compound, functional, remark, Young's modulus [GPa]
amorphous C77Ti23, ML-r²SCAN, a learned potential made the glass; the modulus is about 15% above a fully relaxed glass's, 184
"amorphous Al2O3-HfO2-La2O3-Ta2O5 (16.5 mol% HfO2, 6.4 mol% La2O3 and 5.5 mol% Ta2O5, balance Al2O3)", ML-r²SCAN+rVV10, a learned potential made the glass, 143
amorphous Si28Fe54N12O6 at 2.348 g/cm³, ML-r²SCAN+rVV10, a learned potential made the glass, 176
"amorphous Ga2O3-Ta2O5-TiO2 (27.8 mol% Ta2O5 and 14.8 mol% TiO2, balance Ga2O3)", ML-r²SCAN+rVV10, a learned potential made the glass, 96
"amorphous ZnO-BaO-TiO2 (20 mol% BaO and 18 mol% TiO2, balance ZnO)", ML-r²SCAN+rVV10, a learned potential made the glass, 69
amorphous Fe74Cu14Hf12, ML-r²SCAN, a learned potential made the glass; the modulus is about 15% above a fully relaxed glass's, 130
amorphous Si0.77P0.23O0.85N0.85, ML-r²SCAN+rVV10, a learned potential made the glass, 151
"amorphous ZnO-Ta2O5-MgO (27.4 mol% Ta2O5 and 12.7 mol% MgO, balance ZnO)", ML-r²SCAN+rVV10, a learned potential made the glass, 96
amorphous Si0.63Mg0.37O1.13N0.34, ML-r²SCAN+rVV10, a learned potential made the glass, 118
"amorphous SiO2-La2O3-B2O3 (17.3 mol% La2O3 and 10.9 mol% B2O3, balance SiO2)", ML-r²SCAN+rVV10, a learned potential made the glass, 63
amorphous Ge55Te38Sb7, ML-r²SCAN+rVV10, a learned potential made the glass, 36.6
"amorphous TiO2-SrO-SiO2 (22 mol% SrO and 20 mol% SiO2, balance TiO2)", ML-r²SCAN+rVV10, a learned potential made the glass, 86
amorphous Al48Ir31H21 (2.272 g/cm3), ML-r²SCAN+rVV10, a learned potential made the glass, 143
"amorphous HfO2-Al2O3-TiO2 (22 mol% TiO2 and 15.6 mol% Al2O3, balance HfO2)", ML-r²SCAN+rVV10, a learned potential made the glass, 148
amorphous Ni64Ta36, ML-r²SCAN, a learned potential made the glass; the modulus is about 15% above a fully relaxed glass's, 149
amorphous B61Ge39 oxide, ML-r²SCAN+rVV10, a learned potential made the glass, 32.2
amorphous Ge38Te42Se20, ML-r²SCAN+rVV10, a learned potential made the glass, 22.4
amorphous Cr76Nb24 oxynitride with 50% N, ML-r²SCAN+rVV10, a learned potential made the glass, 129
amorphous Ge59Te21Ag15Se5, ML-r²SCAN+rVV10, a learned potential made the glass, 50.5
"amorphous SnO2-In2O3-SiO2 (29.9 mol% In2O3 and 10.4 mol% SiO2, balance SnO2)", ML-r²SCAN+rVV10, a learned potential made the glass, 113
"amorphous HfO2-Y2O3-GeO2 (24.1 mol% GeO2 and 20.5 mol% Y2O3, balance HfO2)", ML-r²SCAN+rVV10, a learned potential made the glass, 121
amorphous Ta79H21 at 1.891 g/cm³, ML-r²SCAN+rVV10, a learned potential made the glass, 146
"amorphous ZrO2-GeO2-SiO2 (24 mol% GeO2 and 17 mol% SiO2, balance ZrO2)", ML-r²SCAN+rVV10, a learned potential made the glass, 104
amorphous Sc23Sb9Se68, ML-r²SCAN+rVV10, a learned potential made the glass, 31.3